Machine-learning estimates, not calculations

crystal & space group & system & method & remark & charge-state transition level (+3/+1) referenced to the VBM [eV] \\
\hline
ordered Hf$_{0.5}$Zr$_{0.5}$O$_2$ & Pc, No. 7 & $\mathrm{P_{O}}$-$\mathrm{Ca_{Zr}}$ pair, ordered alloy & ML-estimated HSE & shallow levels aren't counted & 2.47 \\